Machine-learning estimates for known or invented materials (not calculations)

ML-r²SCAN+U+rVV10 and HSE06 predicts that Bi4MgO8 (bismuth magnesium oxide) in P1, triclinic has a high-frequency dielectric constant of 5.7.
ML-r²SCAN gives SrCaH6Ru in R3m a high-frequency dielectric constant of 4.5.
ML-r²SCAN+U+rVV10 and HSE06 gives Ni6V2Mo2O17 (nickel vanadium molybdenum oxide) in R32, rhombohedral a high-frequency dielectric constant of 4.2.
ML-r²SCAN and r²SCAN+rVV10 gives PaBr5 in P-1 a high-frequency dielectric constant of 3.9.
ML-r²SCAN predicts that Al2Ga3Rh3O12 in Fdd2 has a high-frequency dielectric constant of 5.2.
ML-r²SCAN gives ScBiGeO5 in C2/c, monoclinic a high-frequency dielectric constant of 4.7.
ML-r²SCAN+U and HSE06 predicts that CoI2O9 in P-3c1, trigonal has a high-frequency dielectric constant of 4.1.
ML-HSE06 gives ordered CsBr0.6Cl0.4 in Fm-3m, cubic a high-frequency dielectric constant of 2.4.
ML-r²SCAN gives Cs2WSe4 (cesium tungsten selenide) in Pnma, orthorhombic a high-frequency dielectric constant of 4.6.
ML-HSE06 predicts that Sn2TaO6 (tin tantalum oxide) in C2/c, monoclinic has a high-frequency dielectric constant of 4.7.
ML-r²SCANh gives La2NbVO8 (lanthanum niobium vanadium oxide) in P2/c, monoclinic a high-frequency dielectric constant of 4.2.
ML-HSE06 predicts that CsS in P212121 has a high-frequency dielectric constant of 3.2.
ML-HSE06 gives CdSrSi2As4 in I-4, tetragonal a high-frequency dielectric constant of 10.
ML-HSE06 predicts that ScAcO3 (scandium actinium oxide) in Imma, orthorhombic has a high-frequency dielectric constant of 4.3.
ML-HSE06 gives Be4CN4 in Pnma, orthorhombic a high-frequency dielectric constant of 4.1.
ML-HSE06, on the structure from r²SCAN+U predicts that LiAl2Mo3O8 (lithium aluminum molybdenum oxide) in R-3m, rhombohedral has a high-frequency dielectric constant of 4.5.